Q: What does ML-r2SCAN give for Pd$_{5}$Ca$_{6}$ (I4/mmm)?
A: The ΔE$_{f}$ is -0.60 eV/atom.

Task: estimate the ML-r2SCAN, quasi-harmonic to first order result for AgPdZrHf (P4mm).
Answer: mean linear thermal expansion coefficient at room temperature from r2SCAN 9.6 ppm/°C

Q: What does ML-r2SCAN give for the (110) surface of Ag3Zr2F14 (P-1) (from the bulk band edges)?
A: The valence band maximum below the vacuum level is 8.36 eV.

Task: estimate the ML-r2SCAN with HSE06 band edges result for a Nb$_{3}$Pt/GaSb(001) Schottky junction (remark: this method failed a lab check).
Answer: n-type Schottky barrier 0.42 eV

Task: estimate the ML-r2SCAN result for Ti3Mo on amorphous HfO2 (remark: a learned potential made the glass).
Answer: work per unit area to separate the interface without relaxation 3.81 J m⁻²

Task: estimate the ML-r2SCAN+rVV10 result for TaN(10$\bar{1}$1) [P$\bar{6}$m2]/InP(100), lattice match 2 (remark: this method failed a lab check).
Answer: W$_{sep}$ 3.42 J m⁻²

Task: estimate the ML-HSE06 result for NaLuP4O12 (P21/c).
Answer: predicted band gap 7.62 eV

Task: estimate the ML-r2SCAN+rVV10 result for CaBi2ZrS6 (C2/c).
Answer: m$_{h}$* 1.04 m₀

Q: What does an ML model of a learned potential give for a-Mg$_{0.57}$Si$_{0.27}$Y$_{0.16}$O$_{1.35}$?
A: The density ρ is 3.33 g/cm^3.

Task: estimate the ML-r2SCAN result for PdNa$_{2}$Se$_{2}$ (Cmc2$_{1}$) (temp. 300 K).
Answer: lattice thermal conductivity κ$_{pure}$ of isotopically pure material 1.70 W m-1 K-1

Task: estimate the ML-HSE06 with spin–orbit coupling result for In0.25Ga0.75As0.1875Sb0.8125/In0.6875Al0.0625Ga0.25As on InP(110) (remark: this method failed a lab check).
Answer: barrier height for holes going from In$_{0.25}$Ga$_{0.75}$As$_{0.1875}$Sb$_{0.8125}$ to In$_{0.6875}$Al$_{0.0625}$Ga$_{0.25}$As 0.80 eV

Q: What does ML-r2SCAN give for the (001) surface plane of BaY$_{2}$ZrTe$_{6}$Au$_{2}$ (I$\bar{4}$2m)?
A: The work function φ is 4.32 eV.

Q: What does ML-r2SCAN+rVV10 give for single-layer Sb$_{2}$Te$_{3}$/As(01$\bar{1}$2)?
A: The energy per unit area to separate the interface into unrelaxed slabs is 0.35 J m⁻².

Q: What does ML-r2SCAN give for the (100) surface plane of BeFeBa (P4$_{2}$/mmc)?
A: The work function φ is 2.31 eV.

Task: estimate the ML-r2SCAN result for $\mathrm{V_{N}}$ (q = 0) in MgLi$_{4}$N$_{2}$ (P6$_{3}$mc) (N-rich growth conditions).
Answer: defect formation energy 3.72 eV

Q: What does ML-r2SCAN give for a-Si$_{0.69}$La$_{0.31}$O$_{1.845}$ (remark: a learned potential made the glass)?
A: The ε$_{s}$ is 9.5.